A fitted model's guesses (not simulated directly).

ML-HSE06+D3 run on Sr3Al2Zn3BiSe10 (space group Pna21) finished: ion-clamped dielectric constant = 6.17
ML-r2SCAN with hybrid band edges run on a-Sr0.7Ta0.3Se1.45/indium phosphide stack (remark: a learned potential made the glass; this method failed a lab check) finished: conduction-edge offset (Sr0.7Ta0.3Se1.45 relative to InP) = 1.67 eV
ML-r2SCAN run on YPd2Al5 (space group I4/mmm) finished: free-carrier plasma frequency = 4.83 eV
ML-r2SCAN with HSE06's shift run on amorphous Cu56Nb25Hf19 oxide (remark: a learned potential made the glass; this method failed a lab check) finished: predicted Tauc gap = 3.85 eV
ML-r2SCAN+U+rVV10 run on KCaNiCl6 (space group C2) finished: effective mass of electrons = 10.9 m₀
ML-DD-RSH-CAM run on Ca2FeTaO6 (space group P4_2/mmc), point defect Co_Ta (remark: further charges may be stable) finished: (0/-) defect level above the top of the valence band = 1.26 eV
ML-r2SCAN run on ZnTe6O13 (space group R-3) finished: bulk modulus = 45.7 GPa
ML-r2SCAN run on FrNa2AsS4 (space group I-42m), (001) face finished: E_surf = 0.26 J m-2
ML-r2SCAN run on LiCuN (space group Ama2) finished: intrinsic resistivity at 300 K = 19.2 μΩ-cm
ML-r2SCAN+rVV10 run on rhombohedral thallium(I) oxide (0001)/orthorhombic barium titanate (010) interface, coincidence cell 3 (remark: this method failed a lab check) finished: work of separation W_sep = 0.36 J m-2
ML-r2SCAN run on indium tellurate (In2TeO6) (space group P321), at 300 K finished: lattice thermal conductivity κl in the absence of isotopic disorder = 8.8 W m⁻¹ K⁻¹
ML-r2SCAN run on La2MgCa2 (space group P4/mbm) finished: free-carrier plasma frequency = 2.04 eV